Estimated by a model fitted to DFT

Compound; Functional; Remark; W_sep [J/m²]
hexagonal SrAg5(0001)/D022 NbGa3(101); estimated r²SCAN+rVV10; -; 2.18
Pn-3m Cu2O(110) on F-43m NbRuSb(110); estimated r²SCAN+rVV10; -; 2.37
Pm-3m FeRh(110) on I41/amd Mo2N(001); estimated r²SCAN+rVV10; -; 3.62
Ni(001) bonded to Nb2C(01−11); estimated r²SCAN+rVV10; this method has passed no lab check, and failed one on pairs that react; 4.24
cubic LaMg2(111)/cubic CoSi(100); estimated r²SCAN+rVV10; -; 2.91
Cmcm ZrSi2(021) on R-3m PtCoO2(01-12); estimated r²SCAN+rVV10; -; 2.49
hexagonal Zr(10-10)/tetragonal TaP(103); estimated r²SCAN+rVV10; -; 4.34
P63/mmc C(0001) on Pmn21 Cu2MgSiS4(010); estimated r²SCAN+rVV10; this method failed a lab check: work of separation; 0.27